# A fitted model's guesses for real and hypothetical materials

Calculations on hexagonal Li5Ag (P-62m) with ML-r²SCAN yield an imaginary part of the interband dielectric function at 0.75 eV of 21.3. Calculations on monoclinic Ni3Cu3CaRaSb2As2 (Cm) with ML-r²SCAN yield a free-carrier plasma energy without interband screening of 3.57 eV. With ML-r2SCAN+SOC, we obtain for tetragonal PtSe (P42/m) a spin-splitting parameter α of the conduction band of 0.0000 eV Å. With ML-r²SCAN, we obtain for tetragonal RhMg2Sc2 (I4/mmm) a formation energy with SOC of -0.47 eV atom⁻¹.